KNaSi<sub>2</sub>O<sub>5</sub> (space group P-1) was studied in ML-r²SCAN+rVV10, where its m<sub>e</sub>* equals 0.5 m_0.
Within ML-r²SCAN with HSE06 band edges, substitutional S on the O site (S<sub>O</sub>) in TeO<sub>2</sub> (space group Fdd2) (in the growth environment that most promotes this defect) (remark: further charges may be stable) is found to have a midgap formation energy of 2.2 eV.
Within ML-r²SCAN+rVV10, LaMg<sub>2</sub>VN<sub>4</sub> (space group Pmn2<sub>1</sub>) is found to have a bulk elastic modulus of 123 GPa.
Within ML-r²SCAN with HSE06 band edges, N on O's site in Cd4OS3 (space group Pmn21) (remark: further charges may be stable) is found to have an E(0/-) - E<sub>VBM</sub> of 1.0 eV.